Rough figures, taken from calculations and perturbed at random

crystal & space group & case & method & remark & result \\
\hline
HfZrO$_{4}$ & Pc, #7 & La$_\text{Hf}$-Sc$_\text{Hf}$ pair, modeled as an ordered alloy & approximate HSE06 & the host may rearrange around La_Hf–Sc_Hf(+1); the host may rearrange around La_Hf–Sc_Hf(0) & donor level (1+/0) above E$_{v}$ 0.8 eV \\
4H-SiC & P63mc & vanadium (V, which isn't a vacancy) on Si's site next to interstitial F & approximate HSE06 & - & double donor level (2+/1+) above E$_{v}$ 0.42 eV \\
alpha-Al2O3 & R-3c & Si on Al's site next to Zr on Al's site & approximate HSE06 & - & transition level (2+/0) above E$_{v}$ 4.73 eV \\
diamond cubic Si & - & Pt$_\text{Si}$-Te$_\text{Si}$ pair & approximate HSE06 & - & donor level (1+/0) above E$_{v}$ 0.21 eV \\
polar orthorhombic HfO$_{2}$ & Pca2$_{1}$, #29 & N$_\text{O}$-Sr$_\text{Hf}$ pair & approximate HSE06 & - & double acceptor level (1-/2-) above E$_{v}$ 2.41 eV \\
α-SnO & - & V$_\text{O}$ center & approximate HSE06 & - & transition level (2+/0) above E$_{v}$ 0.49 eV \\
low quartz (SiO$_{2}$) & - & Al$_\text{Si}$-As$_\text{Si}$ pair & approximate HSE06 & - & donor level (1+/0) above E$_{v}$ 0.74 eV \\
β-Ga2O3 & C2/m & Ge on Ga's site next to Hf on Ga's site & approximate HSE06 & at or just beyond a band edge in HSE06 & transition level (2+/0) above E$_{v}$ 3.86 eV \\